# A fitted model's guesses for materials that may not exist (not simulated directly)

ML-r2SCAN+rVV10 run on Cs2Ag in P-3m1, (10-11) surface finished: work function = 1.90 eV
ML-r2SCAN run on orthorhombic YPdAl4 (101) surface in Cmcm finished: work function = 4.07 eV
ML-r2SCAN run on orthorhombic SrCu5As3 (151) surface in Cmcm finished: work function = 4.25 eV
ML-r2SCAN run on Ba2Ir2In in C2/c, (11-2) surface finished: work function = 2.73 eV